Machine-learning estimates, not calculations

* monoclinic HfO2, interstitial O and the I_O substitutional defect on neighbouring sites: ML-HSE06 binding energy of the neutral pair 3.54 eV
* zinc-blende CdTe [F-43m], Br on Te's site next to Ga on Cd's site: ML-predicted HSE06 binding energy of the complex formed via Br_Te(+1) + Ga_Cd(+1) → Br_Te–Ga_Cd(+2) -0.32 eV
* wurtzite AlN, nearest-neighbour pair of a single W atom replacing Al and Si at a site normally held by Al: ML-estimated HSE06 binding energy, neutral complex from neutral partners 1.45 eV
* 2H-WSe2 [P63/mmc], Se atom at an interstitial site beside interstitial C: surrogate HSE06 energy lowering upon pairing, C_i(+1) + Se_i(0) → C_i–Se_i(+1) 0.63 eV
* SiGe, ordered as zinc blende (the real alloy is random), Au on Si's site next to Sn on Ge's site: ML-estimated HSE06 (remark: shallow levels aren't counted) E(0/-1) − E_VBM 0.38 eV
* zinc-blende GaAs, Sn on Ga's site next to interstitial Cu: ML-estimated HSE06 (remark: shallow levels aren't counted) transition level above valence band (+2/0) 0.96 eV
* α-Al2O3, Zn on the Al sublattice immediately neighbouring the In-on-Al substitution: surrogate HSE06 energy gain upon In_Al(0) + Zn_Al(-1) → In_Al–Zn_Al(-1) 0.05 eV
* germanium, diffusing Te interstitials in charge state +1: ML-r2SCAN migration barrier 1.51 eV